Surrogate-model predictions

estimated hybrid DFT (HSE06) gives Hf_{Ga}-Liᵢ in GaN an E_bind ((Hf_{Ga}–Liᵢ)•• from Hf_{Ga}• + Liᵢ•, positive = bound) of -0.39 eV.
ML-predicted hybrid DFT (HSE06) predicts that Ga_{P}-Si_{In} in InP has an E_bind ((Ga_{P}–Si_{In})× from Ga_{P}′ + Si_{In}•, positive = bound) of 0.78 eV.
estimated hybrid DFT (HSE06) predicts that As on O's site next to interstitial Ni in bixbyite In2O3 (Ia-3) has an E_bind ((As_{O}–Niᵢ)••••• from As_{O}••• + Niᵢ••, positive = bound) of -1.3 eV.
ML-predicted hybrid DFT (HSE06) predicts that Zn on Ga's site next to interstitial Cl in zinc-blende GaAs (F-43m) has an E_bind (Fermi level in the middle of the gap, positive = bound) of 0.62 eV.
estimated hybrid DFT (HSE06) predicts that Li on B's site next to Nb on B's site in BN (F-43m) has an E_bind (neutral defects, positive = bound) of 7.13 eV.
ML-estimated hybrid DFT (HSE06) predicts that Mo_{La}-Naᵢ in A-La₂O₃ has an E_bind ((Mo_{La}–Naᵢ)••• from Mo_{La}•• + Naᵢ•, positive = bound) of 0.14 eV.
ML-hybrid DFT (HSE06) gives Re_{Hf}-Vac_{O} in monoclinic HfO₂ an E_bind ((Re_{Hf}–Vac_{O})′ from Re_{Hf}′ + Vac_{O}×, positive = bound) of 1.32 eV.
ML-estimated hybrid DFT (HSE06) predicts that S_{O}-Mnᵢ in tetragonal rutile SnO₂ has an E_bind ((S_{O}–Mnᵢ)•• from S_{O}× + Mnᵢ••, positive = bound) of 0.25 eV.